Estimates, from a fitted model

For each compound: ML-estimated longitudinal sound velocity [km/s]; ML-estimated volume per atom V₀ [Å³]
LuOsSb, 4.08, 20.8
Ho2Hf, 3.21, 28.2
Ca(HS)2, 4.40, 18.38
YSi3, 6.3, 17.66
Ni2Pd, 5.3, 12.32
Ga0.9In0.1As0.75Sb0.25, 4.66, 24.6
AlMo2C, 6.8, 12.98
Na0.97Ca0.032Al0.968Mg0.03Si2O6, 8.7, 10.08